Estimates, from a fitted model

Columns: ML-estimated energy of formation [eV/atom]; ML-estimated volume per atom [Å³]; ML-estimated Young modulus [GPa]; ML-estimated shear modulus [GPa]; ML-estimated coefficient of thermal expansion [10⁻⁶/K]
La2Lu2Te2 = -1.1 30.4 72 27.9 12.1
Sn4Ir3 = -0.31 19.38 159 59 9.8
PbMn2O4 = -1.8 12.25 124 49.9 9.8
Ca9Rh8O24 = -2.0 11.31 185 71 10.9
YPd = -0.9 21.6 85 30.9 15.1
Na2Sm2N2O9 = -1.9 12.90 68 26.4 23.3
Sr2TbTaO6 = -3.5 14.24 191 76 8.0
Bi0.92Fe0.08BrO = -1.2 20.9 49.5 19.6 19.9